Estimated by a model fitted to DFT

{"compound": "Ni2In3 (01-11) (P-3m1)/Ni3P (110) (I-4) stack", "method": "surrogate r2SCAN+rVV10", "work of separation [J/m²]": 2.66}
{"compound": "Mo2C (101) (Pbcn)/Li (110) (Im-3m) stack", "method": "surrogate r2SCAN+rVV10", "work of separation [J/m²]": 2.47}
{"compound": "TiSi (210) (Pnma)/CdAs2O6 (10-10) (P-31m) stack", "method": "surrogate r2SCAN+rVV10", "remark": "this method failed a lab check: work of separation", "work of separation [J/m²]": 3.19}
{"compound": "V8N (100) (P4_2/mnm)/ScB12 (110) (Fm-3m) stack", "method": "surrogate r2SCAN+rVV10", "work of separation [J/m²]": 6.15}